Estimates, from a fitted model

For each compound: ML-estimated band gap [electron-volts]; ML-estimated shear modulus [GPa]; ML-estimated melting point T_m [K]; ML-estimated compression modulus [gigapascals]
barium scandium aluminum oxide BaSc2Al2O7 5.43, 69, 2019, 127
Rb2Cd(SiSe3)2 2.64, 11, 976, 19.8
H8PdBr6N2 1.95, 6.7, 435, 13.4
Tl0.95Na0.05LuSe2 1.46, 24, 1560, 43.4
ZnBi2SiO6 3.08, 42, 1268, 91
CoLa1.9O6Y0.1Zr 2.34, 72, 2202, 153
LiGe2(AsO4)3 4.70, 47, 1178, 77
NdIO 4.45, 23, 1691, 39.0
AsPS4 2.62, 10, 636, 13.2
GaC2S2H8ClN4 3.91, 7.8, 496, 13.7
K1.8Cs0.2TeI6 1.42, 6.0, 773, 13.7
NdZn2AgSnAs4 0.48, 33, 1221, 67
magnesium manganese cadmium sulfide MgMn2CdS4 3.11, 18, 1553, 61
Tl2Hg3Te3.9O0.1 0.84, 11, 733, 24.2
Ca2CoSbO6 1.93, 80, 1954, 167
Pb0.99Sr0.01BiO2Br 2.46, 22, 1060, 50
Ti0.5Rh0.5CoTe0.028O3 1.61, 67, 1671, 184
PbSe0.1S0.9 0.45, 29, 1286, 52
Sr2RuReS6 0.43, 28, 1449, 76
Rb4Bi21S25 0.84, 17, 982, 34.8
SrIn2Rh2S7 1.19, 32, 1326, 75
InSn3SbSe9 1.16, 16, 892, 32.3
cesium manganese oxide Cs4MnO3 2.05, 10, 983, 27.7
Rb2VCu0.9Ag0.1S4 1.80, 11, 1048, 22.5